Ag2 Sn1 Zn5 (Cmcm, #63) / ML-DFT (r2SCAN) / interband imaginary permittivity ε″ at 0.5 eV 131
Fe2 O19 Zr8 (Amm2, #38) / ML-r2SCAN+U / volumetric mass density 5.68 g/cm³